Q: What does ML-r2SCAN meta-GGA give for Y7BaC7 (P3m1, trigonal)?
A: The shear modulus μ is 31.3 GPa.

Task: estimate the ML-r2SCAN meta-GGA result for Mg13GeO12 (P63/mmc).
Answer: shear modulus μ 103 GPa